Estimates, from a fitted model

Columns: ML-estimated band gap energy [eV]; ML-estimated formation enthalpy [eV/atom]; ML-estimated bulk modulus K [GPa]; ML-estimated Debye characteristic temperature [K]
ZrP$_{2}$S$_{9}$ is 2.32 -0.67 15.5 231
Mn$_{0.3}$Pt$_{0.7}$S is 1.06 -0.57 87 237
BaHo$_{1.75}$Y$_{0.25}$NiO$_{5}$ (Immm) is 2.46 -3.1 135 365
AlTe$_{0.792}$S$_{0.198}$ is 1.90 -0.60 33.9 225
LaErW$_{2}$S$_{9}$ is 1.71 -1.2 54 242
K3LaSi2O7 is 5.84 -3.0 66 402
V2O2.97N0.03 (R-3c) is 0.63 -2.5 186 600
Sr$_{3}$SbAs is 1.18 -1.2 36.0 229